Estimated by a model fitted to DFT

Zr(10-10) on TiAl(101) by ML-r2SCAN+rVV10 => W_sep 3.53 J m-2
Bi(0001) coating on VN(110) by ML-r2SCAN+rVV10 (remark: this method has passed no lab check, and failed one on pairs that react) => W_sep 1.27 J m-2
ZnSiO3(100) on BeO(10-10) by ML-r2SCAN+rVV10 => W_sep 1.21 J m-2
Ba(110) on OsB2(110) (ruthenium diboride structure) by ML-r2SCAN+rVV10 (remark: this method has passed no lab check, and failed one on pairs that react) => W_sep 2.03 J m-2
P4/mmm Ba2Nb5O9(001) on P6/mmm YSi2(10-11) by ML-r2SCAN+rVV10 => W_sep 0.93 J m-2
HfSi2(010) on TaSb2(10-1) by ML-r2SCAN+rVV10 => W_sep 1.99 J m-2
VP(10-10) on VNi3(001) by ML-r2SCAN+rVV10 => W_sep 4.11 J m-2
CuPd(110) on TiO2-ended BaTiO3(001) (cubic perovskite structure) by ML-r2SCAN+rVV10 (remark: this method failed a lab check: a work of adhesion's change between two substrates) => W_sep 1.42 J m-2
TaC(100) on ZrTe3(001) by ML-r2SCAN+rVV10 => W_sep 0.84 J m-2
Ag2BaSnS4(010) on AlAs(111)B by ML-r2SCAN+rVV10 => W_sep 0.99 J m-2
NaInSe2(10-14) on orthorhombic CsPbBr3(010) by ML-r2SCAN+rVV10 => W_sep 0.5 J m-2
P6/mmm SrPd5(10-10) on Fm-3m SnTe(100) by ML-r2SCAN+rVV10 (remark: this method failed a lab check: work of separation) => W_sep 2.38 J m-2
TiS2(0001) on BaGeF6(11-20) by ML-r2SCAN+rVV10 => W_sep 0.23 J m-2
V3Si(100) on SiC2N4(100) by ML-r2SCAN+rVV10 (remark: this method failed a lab check: work of separation) => W_sep 2.34 J m-2
Cmcm Zr3AlN(001) on P63/mmc PdTe(10-10) by ML-r2SCAN+rVV10 => W_sep 2.5 J m-2
P-6m2 WC(11-20) on Cmc21 Si2N2O(100) by ML-r2SCAN+rVV10 (remark: this method failed a lab check: work of separation) => W_sep 3.24 J m-2
Pm-3m PdCu3(110) on Pm-3m CsCl(110) by ML-r2SCAN+rVV10 (remark: this method failed a lab check: work of separation) => W_sep 0.61 J m-2
AgScSe2(10-10) on Bi2OS2(001) by ML-r2SCAN+rVV10 => W_sep 0.49 J m-2
PrHg(100) on LaMg3(110) by ML-r2SCAN+rVV10 => W_sep 1.8 J m-2
P63/mmc Cr2AlC(0001) on R-3m PtCoO2(0001) by ML-r2SCAN+rVV10 => W_sep 7.55 J m-2
Pm-3m LaAlO3(110) on C2/m MnPS3(001) by ML-r2SCAN+rVV10 => W_sep 0.34 J m-2
P6/mmm AlB2(10-12) on Cmcm TiSi2(001) by ML-r2SCAN+rVV10 => W_sep 2.25 J m-2
LaRh(010) on Au2O3(110) by ML-r2SCAN+rVV10 (remark: this method failed a lab check: work of separation) => W_sep 5.61 J m-2
monoclinic MoO2(100) on Mg2GeO4(111) by ML-r2SCAN+rVV10 (remark: this method failed a lab check: work of separation) => W_sep 2.79 J m-2
Ta4N5(100) on AuBr(001) by ML-r2SCAN+rVV10 (remark: this method failed a lab check: work of separation) => W_sep 1.49 J m-2
Im-3m Ir3Ge7(110) on Fm-3m PtIn2(110) by ML-r2SCAN+rVV10 => W_sep 2 J m-2
RbF(100) on Ca3WO6(001) by ML-r2SCAN+rVV10 => W_sep 1.09 J m-2
MnS(100) on CuAlS2(101) by ML-r2SCAN+rVV10 => W_sep 0.56 J m-2
ScNi2(111) on TiSi2(010) (Cmcm) by ML-r2SCAN+rVV10 => W_sep 4.22 J m-2
Li2ZrF6(10-10) on Ca2Si(001) by ML-r2SCAN+rVV10 => W_sep 0.51 J m-2
MnSb(10-10) on Ru(10-10) by ML-r2SCAN+rVV10 => W_sep 3.27 J m-2
Ca(001) coating on PdSi(111) by ML-r2SCAN+rVV10 (remark: this method has passed no lab check, and failed one on pairs that react) => W_sep 2.25 J m-2